Estimates for ideal, clean interfaces

ML-estimated r2SCAN+rVV10 gives the PtSi(011)/Nb(110) interface (remark: this method has passed no lab check, and failed one on pairs that react) a work of separation of 3.63 J/m².
ML-estimated r2SCAN+rVV10 predicts that Pbcn Mo2C(010) on P212121 Ag2GeO3(010) (remark: this method failed a lab check: work of separation) has a work of separation of 2.86 J/m².
ML-estimated r2SCAN+rVV10 predicts that P4/nmm NdOCl(001) deposited on Fm3̄m KI(100) has a work of separation of 0.17 J/m².
ML-estimated r2SCAN+rVV10 predicts that Fm3̄m TiN(100) deposited on Pnma CaH₂(011) (remark: this method failed a lab check: work of separation) has a work of separation of 1.25 J/m².
ML-estimated r2SCAN+rVV10 predicts that R3̄m Bi₄Se₃(0001) deposited on P3̄m1 ZrS₂(0001) (remark: this method failed a lab check: work of separation) has a work of separation of 0.35 J/m².
ML-estimated r2SCAN+rVV10 predicts that Fm3̄m NiO(100) deposited on I4/mcm Ba₃TiS₅(001) has a work of separation of 0.74 J/m².
ML-estimated r2SCAN+rVV10 predicts that Pm3̄m BaSnO₃(100) deposited on R3̄m KYS₂(101̄4) has a work of separation of 2.09 J/m².
ML-estimated r2SCAN+rVV10 predicts that Pm3̄m AuZn(100) deposited on Im3̄m Ta(110) has a work of separation of 3.71 J/m².
ML-estimated r2SCAN+rVV10 predicts that R3̄ CaSnO₃(011̄2) deposited on Cmcm InVO₄(011) has a work of separation of 1.31 J/m².
ML-estimated r2SCAN+rVV10 gives P6/mmm TaB₂(101̄1) deposited on P3̄m1 MgCl₂(0001) (remark: this method failed a lab check: work of separation) a work of separation of 0.28 J/m².
ML-estimated r2SCAN+rVV10 gives P2₁3 CoSi(110) deposited on I4/mcm Ta₅Ge₃(110) a work of separation of 3.84 J/m².
ML-estimated r2SCAN+rVV10 gives Pm3̄m Ti₃AlN(110) deposited on I4̄3d Y₂C₃(110) a work of separation of 4.11 J/m².
ML-estimated r2SCAN+rVV10 gives P6₃/mmc Re(0001) deposited on Pm3̄n Nb₃Au(111) a work of separation of 4.47 J/m².
ML-estimated r2SCAN+rVV10 gives Pm-3m CuAu3(100) on Cmcm YGe(001) a work of separation of 2.64 J/m².
ML-estimated r2SCAN+rVV10 predicts that I4/mmm VNi₃(112) deposited on P2₁/m NbSe₃(101̄) has a work of separation of 1.61 J/m².
ML-estimated r2SCAN+rVV10 gives P2₁/m MoTe₂(001) deposited on I4/m Ti₅Se₄(100) a work of separation of 0.37 J/m².